Rh(111) bonded to spinel-structured ZnGa2O4(001) was studied in ML-r2SCAN+rVV10 with HSE06 band edges, where its electron barrier equals 1.44 eV.
Within ML-r2SCAN+rVV10 with HSE06 band edges, CuPd(110) on Li2O(111) (antifluorite structure) is found to have an electron barrier of 4.92 eV.
Within ML-r2SCAN+rVV10 with HSE06 band edges, Sc(0001) on PbWO4(101) (scheelite structure) is found to have an electron barrier of 1.08 eV.
Al3Sc(111) on Zr-ended CaZrO3(010) (orthorhombic perovskite structure) was studied in ML-r2SCAN+rVV10 with HSE06 band edges, where its electron barrier equals 1.63 eV.
Within ML-r2SCAN+rVV10 with HSE06 band edges, Cu(001) bonded to wurtzite-structured BeO(10−10) is found to have an electron barrier of 5.17 eV.
Re(0001) bonded to shcherbinaite-structured V2O5(001) was studied in ML-r2SCAN+rVV10 with HSE06 band edges, where its electron barrier equals 0.46 eV.
Within ML-r2SCAN+rVV10 with HSE06 band edges, Cu(111) bonded to orthorhombic perovskite-structured LaInO3(100) is found to have an electron barrier of 1.58 eV.
Within ML-r2SCAN+rVV10 with HSE06 band edges, Ag(111) bonded to rock salt-structured NaCl(110) is found to have an electron barrier of 2.84 eV.
Within ML-r2SCAN+rVV10 with HSE06 band edges, In(101) on SiC(110) (zinc blende structure) is found to have an electron barrier of 0.56 eV.
Al3Sc(111) bonded to Ti-terminated tetragonal perovskite-structured PbTiO3(100) was studied in ML-r2SCAN+rVV10 with HSE06 band edges, where its electron barrier equals 0.39 eV.
Within ML-r2SCAN+rVV10 with HSE06 band edges, Ir(111) on BeO(11−20) (wurtzite structure) is found to have an electron barrier of 5.76 eV.
Within ML-r2SCAN+rVV10 with HSE06 band edges, TiAl(101) bonded to antifluorite-structured Na2O(111) is found to have an electron barrier of 2.38 eV.
Bi(0001) bonded to rhombohedral perovskite-structured LaAlO3(11−20) was studied in ML-r2SCAN+rVV10 with HSE06 band edges, where its electron barrier equals 1.85 eV.
Within ML-r2SCAN+rVV10 with HSE06 band edges, RuAl(110) bonded to rock salt-structured KBr(110) is found to have an electron barrier of 2.03 eV.
Within ML-r2SCAN+rVV10 with HSE06 band edges, CuZn(110) bonded to scheelite-structured LiYF4(112) is found to have an electron barrier of 4.12 eV.
Ag(001) bonded to wurtzite-structured BeO(10−10) was studied in ML-r2SCAN+rVV10 with HSE06 band edges, where its electron barrier equals 5.08 eV.
Ga(010) bonded to rock salt-structured SrO(110) was studied in ML-r2SCAN+rVV10 with HSE06 band edges, where its electron barrier equals 1.26 eV.
Sb(0001) bonded to TiO2(110) (rutile type) was studied in ML-r2SCAN+rVV10 with HSE06 band edges, where its electron barrier equals 0.61 eV.
Within ML-r2SCAN+rVV10 with HSE06 band edges, CuAu(101) bonded to scheelite-structured LiYF4(101) is found to have an electron barrier of 4.54 eV.
Mo(110) bonded to baryte-structured BaSO4(001) was studied in ML-r2SCAN+rVV10 with HSE06 band edges, where its electron barrier equals 3.39 eV.
Within ML-r2SCAN+rVV10 with HSE06 band edges, Co(0001) on SiO2(0001) (quartz structure) is found to have an electron barrier of 2.85 eV.
Within ML-r2SCAN+rVV10 with HSE06 band edges, Ir(111) bonded to lithium niobate-structured LiNbO3(11−20) is found to have an electron barrier of 1.45 eV.
Ag(001) on CaWO4(001) (scheelite structure) was studied in ML-r2SCAN+rVV10 with HSE06 band edges, where its electron barrier equals 0.98 eV.
Within ML-r2SCAN+rVV10 with HSE06 band edges, Zr(0001) on YAlO3(001) (orthorhombic perovskite structure) is found to have an electron barrier of 2.61 eV.
Within ML-r2SCAN+rVV10 with HSE06 band edges, CuZn(110) bonded to GeO2(100) (rutile type) is found to have an electron barrier of -0.16 eV.
Within ML-r2SCAN+rVV10 with HSE06 band edges, Cu3Au(111) bonded to lithiophosphate-structured Li3PO4(110) is found to have an electron barrier of 4.86 eV.
Within ML-r2SCAN+rVV10 with HSE06 band edges, Pb(111) bonded to scheelite-structured PbWO4(101) is found to have an electron barrier of 1.77 eV.
NiAl(110) bonded to andalusite-structured Al2SiO5(101) was studied in ML-r2SCAN+rVV10 with HSE06 band edges, where its electron barrier equals 2.74 eV.
Within ML-r2SCAN+rVV10 with HSE06 band edges, Cu(001) bonded to rhombohedral trifluoride-structured AlF3(11−20) is found to have an electron barrier of 1.65 eV.
Fe(110) on Sr-ended SrHfO3(010) (orthorhombic perovskite structure) was studied in ML-r2SCAN+rVV10 with HSE06 band edges, where its electron barrier equals 1.94 eV.
Within ML-r2SCAN+rVV10 with HSE06 band edges, TiAl(101) bonded to La-terminated X1 oxyorthosilicate-structured La2SiO5(010) is found to have an electron barrier of 1.69 eV.